These calculated values have been blurred a little, so none is exact.

With exchange and correlation described by approximate r2SCAN+rVV10 with HSE06 band edges, the conduction band discontinuity ΔE_c (positive if higher in La2Si2O7) for P21/c La2Si2O7(011) on F-43m SiGe(110) is about 3.0 eV.
The approximate r2SCAN+rVV10 with HSE06 band edges functional places the conduction band discontinuity ΔE_c (positive if higher in Sc2Se3) for the orthorhombic Sc2Se3(001)/cubic La2O3(110) interface at -2.14 eV.
Approximate r2SCAN+rVV10 with HSE06 band edges | the SiC(111)B (F-43m)/hexagonal K3Bi(0001) interface | conduction band discontinuity ΔE_c (positive if higher in SiC) | about 1.56 eV
For reference, the approximate r2SCAN+rVV10 with HSE06 band edges conduction band discontinuity ΔE_c (positive if higher in LaCuOSe) for the tetragonal LaCuOSe(101)/c-BN(100) interface is about -2.67 eV.
For the cubic InP(110)/cubic PbSe(110) interface, approximate r2SCAN+rVV10 with HSE06 band edges gives the conduction band discontinuity ΔE_c (positive if higher in InP) as 0.5 eV.
Modelling the cubic Ar(100)/tetragonal K2MgH4(001) interface with approximate r2SCAN+rVV10 with HSE06 band edges, one finds that the conduction band discontinuity ΔE_c (positive if higher in Ar) is -1.18 eV.
When the monoclinic InGa3N4(010) [wurtzite (11-20)]/tetragonal CsAgO(100) interface is treated with approximate r2SCAN+rVV10 with HSE06 band edges, the conduction band discontinuity ΔE_c (positive if higher in InGa3N4) is -2.0 eV.
For the tetragonal BaSe3(001)/cubic In2O3(100) interface, the approximate r2SCAN+rVV10 with HSE06 band edges conduction band discontinuity ΔE_c (positive if higher in BaSe3) is 0.7 eV.
For the cubic PbS(100)/cubic Si(100) interface, the conduction band discontinuity ΔE_c (positive if higher in PbS) at the approximate r2SCAN+rVV10 with HSE06 band edges level of theory is about -0.7 eV.
Next is P63mc CdS(11-20) on Pbca HfO2(001), where approximate r2SCAN+rVV10 with HSE06 band edges puts the conduction band discontinuity ΔE_c (positive if higher in CdS) at -1.69 eV.
Within approximate r2SCAN+rVV10 with HSE06 band edges, the conduction band discontinuity ΔE_c (positive if higher in InPS4) for the tetragonal InPS4(100)/cubic ZrO2(111) interface comes to 0.36 eV.
The short answer is that the approximate r2SCAN+rVV10 with HSE06 band edges conduction band discontinuity ΔE_c (positive if higher in ZnRh2O4) for the spinel ZnRh2O4(110)/tetragonal InGaAs2(100) [zincblende (110)] interface is about 2.0 eV.
Estimated conduction band discontinuity ΔE_c (positive if higher in BaTe) for Fm-3m BaTe(100) on F-43m ScPdSb(110) (approximate r2SCAN+rVV10 with HSE06 band edges): -0.16 eV.
For the conduction band discontinuity ΔE_c (positive if higher in Sb2Se3) for the orthorhombic Sb2Se3(100)/monoclinic As2Te3(001) interface, the approximate r2SCAN+rVV10 with HSE06 band edges value is about -0.1 eV.
Q: What is the approximate r2SCAN+rVV10 with HSE06 band edges conduction band discontinuity ΔE_c (positive if higher in CdTe) for the cubic CdTe(110)/orthorhombic CaCl2(110) interface? A: about -2.7 eV.
